| crystal | space group | theory | remark | predicted band gap [eV] |
|---|---|---|---|---|
| ordered Ag3In0.2Al0.8 | #123 | ML-r2SCAN meta-GGA | - | 0.00 |
| Li6Bi8O22(O2) | P-1 | ML-r2SCAN+rVV10 | - | 0.74 |
| La4PdTe3 | #13 | ML-r2SCAN+rVV10 | - | 0.00 |
| Eu(H2VS4)2·H2S | #2 | ML-r2SCAN+rVV10 | - | 0.00 |
| Rb3CaCe2S6 | #12 | ML-r2SCAN+rVV10 | - | 0.00 |
| Sr2Mg4Pd9O21 | #8 | ML-r2SCAN meta-GGA | - | 0.06 |
| Li11RhAl4 | #215 | ML-r2SCAN meta-GGA | - | 0.00 |
| Cu3VNi2 | Pmma | ML-r2SCAN meta-GGA | - | 0.00 |
| Hf4V6SnH2CO24 | #1 | ML-r2SCAN+U | - | 2.21 |
| Ru3AlGe2 | #123 | ML-r2SCAN meta-GGA | - | 0.00 |
| SrPrCuTe2S | #63 | ML-r2SCAN+rVV10 | 4f levels left out | 0.81 |
| Rb3LaSb2O6 | #164 | ML-r2SCAN+rVV10 | - | 3.35 |